Predictions of a model fitted to DFT for known or invented materials (not calculations).

C4La5Y [C2/m, monoclinic]
functional: ML-r2SCAN meta-GGA
plasma energy: 1.95 eV

CuGd2La7S16 [I41md, tetragonal]
functional: ML-r2SCAN+rVV10
plasma energy: 2.07 eV

FePt4Si3Yb2 [P3m1, trigonal]
functional: ML-r2SCAN meta-GGA
plasma energy: 2.51 eV

Ge11P3Pb18 [P1, triclinic]
functional: ML-r2SCAN meta-GGA
plasma energy: 2.17 eV

CaHo3B8Ru8 [P-1]
functional: ML-r2SCAN meta-GGA
plasma energy: 2.13 eV

AsSe3Te3Y8 [R-3m, rhombohedral]
functional: ML-r2SCAN+rVV10
plasma energy: 2.37 eV

ORe3Sn9Zr3 [P-31c, trigonal]
functional: ML-r2SCAN meta-GGA
plasma energy: 2.25 eV

B2Ir9La4 [P-3m1, trigonal]
functional: ML-r2SCAN+rVV10
plasma energy: 2.74 eV

BaRh2Sn2 [Fddd, orthorhombic]
functional: ML-r2SCAN meta-GGA
plasma energy: 2.64 eV

HgLa4Se5 [I4/m]
functional: ML-r2SCAN+rVV10
plasma energy: 1.98 eV

BeMnNNi2 [P4/mmm, tetragonal]
functional: ML-r2SCAN meta-GGA
plasma energy: 3.06 eV

GaLa2Ni2Sn3 [Cm, monoclinic]
functional: ML-r2SCAN meta-GGA
plasma energy: 3.28 eV

CaGe3OPd3Sr2 [P-4m2, tetragonal]
functional: ML-r2SCAN meta-GGA
plasma energy: 4.02 eV

Co6Fe9Ge5Zn5 [R-3m, rhombohedral]
functional: ML-r2SCAN meta-GGA
plasma energy: 4.07 eV

Au2BiGa2 [P4/mbm, tetragonal]
functional: ML-r2SCAN+rVV10
plasma energy: 6.62 eV

In9Sr3Zn2 [Immm, orthorhombic]
functional: ML-r2SCAN meta-GGA
plasma energy: 4.16 eV